crystal  theory  remark  refractive index at 633 nm
C38W13Zn49 amorphous alloy (density 2.417 g/cm³)  ML-r²SCAN with HSE06's shift  a learned potential made the glass; this method failed a lab check  2.84
a-Si0.79Mg0.11B0.1O1.84  ML-r²SCAN with HSE06's shift  a learned potential made the glass; this method failed a lab check  1.481
amorphous Hf72Pt28 oxide  ML-r²SCAN with HSE06's shift  a learned potential made the glass; this method failed a lab check  2.130
a-Sn0.36Ga0.35La0.29O1.68  ML-r²SCAN with HSE06's shift  a learned potential made the glass; this method failed a lab check  2.002
amorphous Si93Al7 oxynitride with 68% N  ML-r²SCAN with HSE06's shift  a learned potential made the glass; this method failed a lab check  1.882
a-Si0.54Zr0.29Nb0.17O2.085  ML-r²SCAN with HSE06's shift  a learned potential made the glass; this method failed a lab check  1.772
amorphous In48Ge34W18 oxide  ML-r²SCAN with HSE06's shift  a learned potential made the glass; this method failed a lab check  1.947
a-Al0.44Y0.4Hf0.16O1.58  ML-r²SCAN with HSE06's shift  a learned potential made the glass; this method failed a lab check  1.881
amorphous Ge54Au20Si20Nb6 oxide  ML-r²SCAN with HSE06's shift  a learned potential made the glass; this method failed a lab check  1.741
a-Hf0.67Zr0.31Mg0.02O1.98  ML-r²SCAN with HSE06's shift  a learned potential made the glass; this method failed a lab check  2.126
a-Al0.56Si0.19Hf0.19La0.06O1.69  ML-r²SCAN with HSE06's shift  a learned potential made the glass; this method failed a lab check  1.751
a-Zr0.42Ba0.32Nb0.26O1.81  ML-r²SCAN with HSE06's shift  a learned potential made the glass; this method failed a lab check  2.011
a-Al0.81Hf0.19O1.595  ML-r²SCAN with HSE06's shift  a learned potential made the glass; this method failed a lab check  1.774
a-Zr0.52Hf0.31Ba0.17O1.83  ML-r²SCAN with HSE06's shift  a learned potential made the glass; this method failed a lab check  2.057
a-Zr0.68Mg0.32O1.68  ML-r²SCAN with HSE06's shift  a learned potential made the glass; this method failed a lab check  2.072
a-Hf0.75Ti0.25O2  ML-r²SCAN with HSE06's shift  a learned potential made the glass; this method failed a lab check  2.170
amorphous Zn30Si26Ti24S20 oxide  ML-r²SCAN with HSE06's shift  a learned potential made the glass; this method failed a lab check  1.804
a-Te0.53Si0.41Zr0.06O2  ML-r²SCAN with HSE06's shift  a learned potential made the glass; this method failed a lab check  1.896
amorphous Al46As29Ge25 oxide  ML-r²SCAN with HSE06's shift  a learned potential made the glass; this method failed a lab check  1.703
amorphous La58Al24Zr18 oxide  ML-r²SCAN with HSE06's shift  a learned potential made the glass; this method failed a lab check  2.010
amorphous As36Zn28Sn22Si14 oxide  ML-r²SCAN with HSE06's shift  a learned potential made the glass; this method failed a lab check  1.841
a-In0.87Si0.13O1.565  ML-r²SCAN with HSE06's shift  a learned potential made the glass; this method failed a lab check  2.042
a-Y0.51Hf0.33Al0.16O1.665  ML-r²SCAN with HSE06's shift  a learned potential made the glass; this method failed a lab check  1.978
amorphous Ta37Zr30Al28Ba5 oxide  ML-r²SCAN with HSE06's shift  a learned potential made the glass; this method failed a lab check  2.008